According to ML-r2SCAN+rVV10, C₁₀H₁₅N₉Ca (No. 2) has a density of states effective mass of holes of 9.5 mₑ.

According to ML-r2SCAN+rVV10, Cs₂Na₂UTe₄ (No. 12) has a density of states effective mass of holes of 4.6 mₑ.

According to ML-r2SCAN, InSiPSe (P63mc) has a density of states effective mass of holes of 0.91 mₑ.

At the ML-r2SCAN level, KLiNdNbO5 (Imm2) shows a density of states effective mass of holes of 5.3 mₑ.

At the ML-r2SCAN+rVV10 level, P₈H₁₁Cl₂NPtSe (No. 2) shows a density of states effective mass of holes of 5.0 mₑ.

At the ML-r2SCAN level, BiHfSbO₆ (No. 163) shows a density of states effective mass of holes of 0.67 mₑ.

At the ML-r2SCAN+rVV10 level, Li₂PbCl₆ (No. 148) shows a density of states effective mass of holes of 10.8 mₑ.

According to ML-r2SCAN, LiDy₂(CP₂)₂F₃ (No. 15) has a density of states effective mass of holes of 1.83 mₑ.

According to ML-r2SCAN+rVV10, Ag₂MgGeTe₂Se₂ (No. 5) has a density of states effective mass of holes of 1.18 mₑ.

According to ML-r2SCAN, Li₃Nd₃VCr₂S₁₀ (No. 1) has a density of states effective mass of holes of 4.5 mₑ.

At the ML-r2SCAN+U level, InSr₂O₄ (No. 1) shows a density of states effective mass of holes of 7.8 mₑ.

According to ML-r2SCAN, Ca₂CuGaS₄ (No. 11) has a density of states effective mass of holes of 1.72 mₑ.

At the ML-r2SCAN level, Na₂Sr₂UO₆ (No. 12) shows a density of states effective mass of holes of 6.9 mₑ.

According to ML-r2SCAN+rVV10, C₁₆F₁₄CdN₄O₂Sb₂ (No. 14) has a density of states effective mass of holes of 8.1 mₑ.

At the ML-r2SCAN level, RbCuPaS₃ (No. 63) shows a density of states effective mass of holes of 26.3 mₑ.

According to ML-r2SCAN+rVV10, SrSe₄Cl₆ (No. 2) has a density of states effective mass of holes of 4.9 mₑ.

At the ML-r2SCAN level, SrHg2SeO6 (R-3) shows a density of states effective mass of holes of 8.0 mₑ.

According to ML-r2SCAN+rVV10, C₁₀H₁₂Ag₂P₁₀O₂ (No. 14) has a density of states effective mass of holes of 4.9 mₑ.

At the ML-r2SCAN level, Zn₃InGaO₆ (No. 8) shows a density of states effective mass of holes of 4.3 mₑ.

According to ML-r2SCAN+U, CsRb3Mn2F12 (Fm-3m) has a density of states effective mass of holes of 20.8 mₑ.

According to ML-r2SCAN+rVV10, Cu₂P₂Se₃S₃ (No. 1) has a density of states effective mass of holes of 1.80 mₑ.

According to ML-r2SCAN+rVV10, RbSrAsCl₆ (No. 149) has a density of states effective mass of holes of 12.5 mₑ.

According to ML-r2SCAN, Ba2YInI2O12 (C2) has a density of states effective mass of holes of 11.3 mₑ.

At the ML-r2SCAN level, Pt₂B₂₄C (No. 118) shows a density of states effective mass of holes of 1.91 mₑ.